Neural-network predictions for materials that may not exist (not simulated directly)

At the ML-r²SCAN level, MgCoCu in P-4m2 shows an interband imaginary permittivity ε″ at 5 eV of 5.05. At the ML-r²SCAN level, Sc2Ga3Si in R-3m shows an interband imaginary permittivity ε″ at 5 eV of 10.3.